Surrogate-model predictions

ML-predicted hybrid DFT (HSE06) predicts that an arsenic-on-silicon substitution paired with a vanadium-on-carbon substitution in 4H-SiC in P6_3mc, #186 has an association energy for Fermi energy at the conduction band edge (positive = bound) of 1.38 eV.
ML-hybrid DFT (HSE06) gives N on O's site next to interstitial Cu in bixbyite In2O3 in Ia-3 an association energy for N_O (q = 0) + Cu_i (q = +2) → (N_O–Cu_i) (q = +2) (positive = bound) of 0.63 eV.